Approximate values from a learned model for materials that may not exist (not first-principles results)

crystal	symmetry	case	method	remark	result
BiScO4	Cmmm	Zr on Sc's site	ML-HSE06	further charges may be stable	transition level above valence band (+1/0) 1.74 eV
amorphous Be₀.₆Ga₀.₄O₁.₂ on a 4H-SiC substrate	-	-	ML-r2SCAN with hybrid band edges	a learned potential made the glass; this method failed a lab check	electron barrier 0.27 eV
IrRhZr₄	No. 97	Ir and Rh on each other's sites, charge: 0	ML-r2SCAN	-	energy to exchange two nearby atoms -0.04 eV
ZnBa₂N₂ (110) surface	No. 139	-	ML-r2SCAN	-	ionization potential 2.81 eV